Machine-learning estimates for known or invented materials (not simulated directly).

With ML-r2SCAN meta-GGA, we obtain for tetragonal PdAg4Zn2 (P4_2/mnm) an estimated bandgap of 0.00 eV. With ML-r2SCAN meta-GGA, we obtain for monoclinic ordered AlTa0.25Nb0.75O4 (Pm) an estimated bandgap of 3.29 eV. With ML-r2SCAN meta-GGA, we obtain for cubic CaSbO(AsO4) (Fm-3m) an estimated bandgap of 2.78 eV. With ML-r²SCAN+rVV10, we obtain for tetragonal RbCuTe2 (P4/nmm) an estimated bandgap of 0.00 eV.